Estimates for ideal, clean interfaces

## Pnnm PtGe₂(010)/F4̄3m ZnTe(100)
estimated r2SCAN+rVV10 results
remark: this method failed a lab check: work of separation
interfacial work of separation: 0.67 J/m2

## P-6m2 WC(11-20) on R-3c AlF3(10-11)
estimated r2SCAN+rVV10 results
remark: this method failed a lab check: work of separation
interfacial work of separation: 1.06 J/m2